crystal; space group; case; functional; result
PrHf3Ge4; Pm; (012) surface; an ML model of the study of adsorption in HSE06 (starting from r2SCAN+rVV10's structures); S adsorption energy (HSE06) -2.05 eV
LaTaO₄; I4₁/a; (001) facet; ML-RPBE; E_ads(H) from RPBE 1.57 eV
FeNi₂; R3̄; (134̄4) facet; ML-DFT-r2SCAN; F adsorption energy (r2SCAN) -0.92 eV
SrMg₂InSi; I4mm; (103) facet; ML-RPBE; E_ads(H) from RPBE -0.24 eV
Au2VSb; P-1; (010) surface; ML-RPBE; E_ads(H) from RPBE 0.22 eV
Zr₅VCu₄; P4/mmm; (111) facet; ML-RPBE; E_ads(S) from RPBE -3.31 eV
NaLi₃Ga₄S₈; P2₁/c; (101) facet; an ML model of the study of adsorption in HSE06 (starting from r2SCAN's structures); OH adsorption energy (HSE06) 1.04 eV
HfZrMnRh; P4mm; (111) facet; ML-RPBE; E_ads(S) from RPBE -3.03 eV
PdScSe; P2₁3; (100) facet; ML-DFT-r2SCAN; r2SCAN E_ad(OH) -1.60 eV
ThV₆Se₈; R3̄; (112̄0) facet; ML-RPBE; E_ads(H) from RPBE 0.07 eV
Ti4AlGe6Si; Pmm2; (010) surface; an ML model of the study of adsorption in HSE06+D4 (starting from r2SCAN's structures); S adsorption energy (HSE06+D4) -1.60 eV
Pd4Ni11Hg2Bi12Se2; R-3m; (0001) surface; ML-RPBE; E_ads(N) from RPBE 2.22 eV
W₃Sr₂Ge₄; C2; (001) facet; an ML model of the study of adsorption in HSE06+D4 (starting from r2SCAN+rVV10's structures); S adsorption energy (HSE06+D4) -2.42 eV
Pd₃Au₂S₂; R3̄m; (0001) facet; an ML model of the study of adsorption in HSE06+D4 (starting from r2SCAN's structures); O adsorption energy (HSE06+D4) 2.47 eV
Ir₂Be₂Zn; P4/mbm; (210) facet; an ML model of the study of adsorption in HSE06+D4 (starting from r2SCAN+rVV10's structures); H adsorption energy (HSE06+D4) -0.96 eV
YBi₂WO₈; Cmmm; (113) facet; ML-DFT-r2SCAN; r2SCAN E_ad(OH) 0.81 eV
Cu₂MgGeTe₄; I4̄; (101) facet; an ML model of the study of adsorption in HSE06+D4 (starting from r2SCAN's structures); HSE06-D4 adsorption energy of CO -0.86 eV
BaY₂HfAl₂O₉; P1̄; (010) facet; an ML model of the study of adsorption in HSE06+D4 (starting from r2SCAN's structures); F adsorption energy (HSE06+D4) 0.36 eV
NiAsIr; P2₁3; (100) facet; an ML model of the study of adsorption in HSE06+D4 (starting from r2SCAN's structures); Cl adsorption energy (HSE06+D4) -0.98 eV
PtSnSi; R3̄m; (101̄7) facet; ML-RPBE; E_ads(N) from RPBE 0.42 eV
Cu₂HgPdSe₄; I4̄2m; (110) facet; ML-RPBE; DFT-RPBE CO adsorption energy -0.55 eV
NaGeSb; P63mc; (11-22) surface; ML-RPBE; DFT-RPBE OH adsorption energy -0.67 eV
Sr₂YGeS₅; Cmc2₁; (110) facet; ML-RPBE; E_ads(O) from RPBE -0.04 eV
Co2AlSn; Fm-3m; (210) surface; ML-RPBE; E_ads(H) from RPBE -0.38 eV
V₂Mn₃Al; P3̄m1; (101̄1) facet; ML-DFT-r2SCAN; r2SCAN E_ad(H₂O) -0.84 eV
Ba₃InGaSi₂; Imm2; (110) facet; an ML model of the study of adsorption in HSE06 (starting from r2SCAN's structures); OH adsorption energy (HSE06) -1.52 eV
CoNi3Sb4; Pmma; (100) surface; ML-DFT-r2SCAN; r2SCAN E_ad(HCOO) -1.37 eV
Pd₂As; Cmc2₁; (310) facet; an ML model of the study of adsorption in HSE06 (starting from r2SCAN's structures); CO adsorption energy (HSE06) -1.30 eV
Hf3NbN4; R-3m; (0001) surface; ML-RPBE; E_ads(Cl) from RPBE -2.36 eV
MnNb2Al4Pt2C9; R3m; (01-18) surface; ML-RPBE; E_ads(N) from RPBE -0.46 eV
Cs₂Ag; P4₂/mnm; (211) facet; ML-DFT-r2SCAN; H adsorption energy (r2SCAN) -0.21 eV
Ni₈In₂Bi; P4/mmm; (112) facet; an ML model of the study of adsorption in HSE06+D4 (starting from r2SCAN's structures); H adsorption energy (HSE06+D4) -1.02 eV